Predictions of a model fitted to DFT for real and hypothetical materials (not first-principles results).

Ta0.7Zr0.3O2.35/4H-SiC interface by ML-r2SCAN with hybrid band edges (remark: a learned potential made the glass; this method failed a lab check) → CBM of the insulator relative to the semiconductor 0.34 eV
hafnium oxide/Ga2AsSb interface by ML-r2SCAN with hybrid band edges (remark: a learned potential made the glass; this method failed a lab check) → CBM of the insulator relative to the semiconductor 2.53 eV
Si0.6Ba0.4O1.6/1L-WS2 interface by ML-r2SCAN with hybrid band edges (remark: a learned potential made the glass; this method failed a lab check) → CBM of the insulator relative to the semiconductor 3.01 eV
amorphous Y1O1.29N0.14 on InGaAs2 by ML-r2SCAN with hybrid band edges (remark: a learned potential made the glass; this method failed a lab check) → CBM of the insulator relative to the semiconductor 2.30 eV